Values estimated by a neural network for known or invented materials (not first-principles results)

When R-3m RbErO2(10-14) on P63/mmc AuSn(10-11), fit 3 is calculated with ML-r2SCAN+rVV10 (remark: this method failed a lab check), the work of separation is 0.9 J/m².

We ran ML-r2SCAN+rVV10 on ErSb(100) [Fm-3m] grown on VN(100) [Fm-3m], coincidence cell 2 (remark: this method failed a lab check) and found that its work of separation is 1.0 J/m².

When Ag3AsS4(010) [Pmn21] grown on BaNb4O6(001) [P4/mmm] is calculated with ML-r2SCAN+rVV10 (remark: this method failed a lab check), the work of separation is 1.1 J/m².

When SrCaGe(101) [Pnma] grown on InP(100) [F-43m] is calculated with ML-r2SCAN+rVV10 (remark: this method failed a lab check), the work of separation is 1.7 J/m².

When I41/amd Sn(100) on I-42d CuInSe2(110) is calculated with ML-r2SCAN+rVV10 (remark: this method failed a lab check), the work of separation is 0.6 J/m².

We ran ML-r2SCAN+rVV10 on Zr(10-11) [P63/mmc] grown on Ca3Ti2O7(100) [Cmc21] (remark: this method failed a lab check) and found that its work of separation is 2.1 J/m².

When Tl2O(0001) [R-3m] grown on AgAlTe2(110) [I-42d] is calculated with ML-r2SCAN+rVV10 (remark: this method failed a lab check), the work of separation is 0.2 J/m².

When CuGaO2(01-12) [R-3m] grown on SrTe(110) [F-43m], coincidence cell 2 is calculated with ML-r2SCAN+rVV10 (remark: this method failed a lab check), the work of separation is 0.6 J/m².